crystal & symmetry & case & theory & remark & result \\
\hline
CdZnIn4S8 & I-4m2 & - & ML-r²SCAN & without LO-TO splitting & highest Γ-point phonon frequency 345 1/cm \\
Ba4Si3 & P-31m & - & ML-r²SCAN & - & estimated bandgap 0.00 eV \\
R3c zinc metastannate (11-20)/F-43m gallium phosphide (110) heterostructure & - & - & ML-r²SCAN+rVV10 with HSE06 band edges & - & valence band lineup (ZnSnO3 measured from GaP) -2.37 eV \\
orthorhombic BaAgTeO4F & P2_12_12_1, #19 & - & ML-r²SCAN & - & formation energy per atom -1.72 eV/atom \\
CaBi2O4 & R-3m & (0001) surface & ML-r²SCAN & - & surface energy per unit area 0.03 J m⁻² \\
a-Ti0.69W0.23Nb0.08Ox & - & - & ML-r²SCAN+rVV10 & a learned potential made the glass & mass per unit volume 4.66 g/cm3 \\
osmium(0001) contact to single-layer zirconium trisulfide & - & - & ML-r²SCAN+rVV10 with HSE06 band edges & this method failed a lab check & n-type Schottky barrier height 0.14 eV \\
amorphous SiO2–HfO2 dielectric stack incorporating a layer of Tl–Te–O with cation fractions of 50% Tl and 50% Te & - & - & ML-r²SCAN & a learned potential made the glass; this method failed a lab check; the HfO2 is largely crystalline & gate threshold voltage shift -1.043 V \\